ML estimates for known or invented materials.

Calculations on SrIrTeO6(10-11) surface (P312) with ML-r2SCAN+D4 yield an ionization potential of 5.2 eV.
With ML-DFT-r2SCAN, we obtain for Na2Tl5Ag3Mg2Hg2S14(001) surface (P21) an ionization potential of 5.6 eV.
With ML-DFT-r2SCAN, we obtain for GeSb2S4(10-14) surface (R-3m) an ionization potential of 5.1 eV.
Calculations on Cd3ZnTe4(11-20) surface (P3m1) with ML-r2SCAN+rVV10 yield an ionization potential of 5.5 eV.
Calculations on NaInSe2(120) surface (Pna21) with ML-DFT-r2SCAN yield an ionization potential of 5.5 eV.
With ML-DFT-r2SCAN, we obtain for Li3In2GaP4(20-1) surface (P1) an ionization potential of 4.6 eV.
With ML-DFT-r2SCAN, we obtain for CsBaSnTaO6(110) surface (F-43m) an ionization potential of 5.8 eV.
With ML-DFT-r2SCAN, we obtain for KCdSb(100) surface (Pnma) an ionization potential of 2.1 eV.
With ML-r2SCAN+U, we obtain for Ba4FePO8(100) surface (P21/c) an ionization potential of 3.2 eV.
With ML-r2SCAN+rVV10, we obtain for the (010) surface of CoPF5 (P21/c) an ionization potential of 6.5 eV.
With ML-r2SCAN+rVV10, we obtain for ScI3(010) surface (Cmcm) an ionization potential of 6.2 eV.
With ML-DFT-r2SCAN, we obtain for Tl2ZnSiS4(001) surface (Fddd) an ionization potential of 5.5 eV.